1. BaPbZr₂S₆ (P2₁/m): ML-r²SCAN+rVV10 cohesive energy Ec 5.33 eV atom⁻¹
2. Ba₂Mg₃Al₆InAg₇ (P-6m2): ML-DFT-r2SCAN cohesive energy Ec 2.98 eV atom⁻¹
3. MnSb₂Te₅ (R32): ML-r²SCAN+rVV10 cohesive energy Ec 2.88 eV atom⁻¹
4. Sn₄SSe₃ (Pm): ML-r²SCAN+rVV10 cohesive energy Ec 3.58 eV atom⁻¹
5. Ta₉TiNi₃Se₁₆ (I4mm): ML-r²SCAN+rVV10 cohesive energy Ec 5.62 eV atom⁻¹
6. Ag₂MnSnS₄ (I-4): ML-DFT-r2SCAN cohesive energy Ec 3.54 eV atom⁻¹
7. YMn3Al4O12 (Im-3): ML-DFT-r2SCAN cohesive energy Ec 6.11 eV atom⁻¹
8. Si₂NiIr₂Pd₈Pt₉ (Fmm2): ML-DFT-r2SCAN cohesive energy Ec 5.32 eV atom⁻¹
9. Y2Sc3Ti4GaSe13 (P-6m2): ML-DFT-r2SCAN cohesive energy Ec 4.86 eV atom⁻¹
10. BaLaYF₈ (P1): ML-DFT-r2SCAN cohesive energy Ec 5.92 eV atom⁻¹
11. Nb3V2B2N3 (Pmm2): ML-DFT-r2SCAN cohesive energy Ec 6.75 eV atom⁻¹
12. Al₆Co₂Ga (Immm): ML-DFT-r2SCAN cohesive energy Ec 3.96 eV atom⁻¹
13. Ti₂NbB₂ (P4/mbm): ML-DFT-r2SCAN cohesive energy Ec 6.30 eV atom⁻¹
14. Ag₂NiTi₂S₆ (P2): ML-DFT-r2SCAN cohesive energy Ec 4.34 eV atom⁻¹
15. Hg3Bi4Sb2 (P-1): ML-r²SCAN+rVV10 cohesive energy Ec 1.96 eV atom⁻¹
16. Y₂TiGaFe₃Ge₂ (Cmm2): ML-r²SCAN+rVV10 cohesive energy Ec 4.90 eV atom⁻¹